The following values are all machine-learning estimates of the named functional's results, rather than calculations or measurements. Some random noise has been added.

Within the surrogate r2SCAN+rVV10 approximation, the relaxed work of separation (impurity left on the energetically preferred surface) for the interface between Au(001) and VN(110) (rock salt structure) containing 11.3 atoms of F per square nanometre (remark: this method has passed no lab check, and failed one on pairs that react) takes the value 0.5 J/m².
Density functional theory with surrogate DFT (r2SCAN) puts the interfacial work of separation for Pd-terminated PdCoO2(0001) (delafossite structure) coated with Fe(110), with P at 2.9 atoms per nm² at the boundary (remark: not checked against measurements) at 4.04 J/m².
The surrogate r2SCAN+rVV10 value of the relaxed interfacial work of separation for the Nb(110)/TiN(110) (rock salt structure) interface with F at an areal density of 6.8 nm^-2 (remark: this method has passed no lab check, and failed one on pairs that react) is about 1.89 J/m².
Here the relaxed work of separation for Bi(0001) bonded to CoSi2(111) (fluorite structure) with 7.4e14 atoms/cm² of Zr in between (remark: this method has passed no lab check, and failed one on pairs that react) is given by surrogate r2SCAN+rVV10 as 2.8 J/m².
The value we adopt for the surrogate DFT (r2SCAN) relaxed work of separation of the Fe(110)/PdCoO2(01-12) (delafossite structure) junction incorporating a sheet density of 9.3e14 N atoms per cm² (remark: not checked against measurements) is 1.3 J/m².
The impurity-modified work of separation obtained with surrogate DFT (r2SCAN) for Bi(0001) on YB6(111) (calcium hexaboride structure) with 5.2e14 Al atoms per square centimetre where the two meet (remark: not checked against measurements) is about 0.5 J/m².
Applied to an overlayer of Cr(110) on TaN(10-10) (tungsten carbide structure) with 13.2 atoms/nm² of F at the buried interface (remark: this method has passed no lab check, and failed one on pairs that react), surrogate r2SCAN+rVV10 gives the relaxed separation energy per unit area as 0.47 J/m².
Turning to the Bi(0001)/Pd2Si(10-11) (Fe2P structure) boundary decorated with a sheet density of 9.4e14 F atoms per cm² (remark: this method has passed no lab check, and failed one on pairs that react), the surrogate r2SCAN+rVV10 interfacial work of separation (both surfaces relaxed, impurity retained by the one that binds it more strongly) amounts to about 0.7 J/m².
In the case of a layer of Pd(001) on a substrate of Pd-terminated PdCoO2(0001) (delafossite structure) with 3.6 S atoms per square nanometre sandwiched between them (remark: this method has passed no lab check, and failed one on pairs that react), the work of separation after relaxation from surrogate r2SCAN+rVV10 is 3.1 J/m².
What does surrogate r2SCAN+rVV10 give for the work of separation (relaxed, with the impurity staying on whichever surface gives the lower energy) of Nb(110) on Ta2B(101) (CuAl2 structure) with Si at 0.42 monolayer coverage between them (remark: this method has passed no lab check, and failed one on pairs that react)? 3.84 J/m².
The separation energy per unit area (after relaxation, impurity kept on the side that minimizes the energy) for LaScO3(100) (orthorhombic perovskite structure) coated with Zn(0001), with 12.4 Cl atoms per square nanometre at the boundary (remark: this method failed a lab check: a work of adhesion's change between two substrates), according to surrogate r2SCAN+rVV10, is 1.03 J/m².
The relaxed separation work obtained with surrogate r2SCAN+rVV10 for the Tl(0001)/Ti-terminated Ti2AlN(0001) (211 MAX structure) boundary decorated with 11.1 N atoms per square nanometre (remark: this method has passed no lab check, and failed one on pairs that react) is 1.1 J/m².
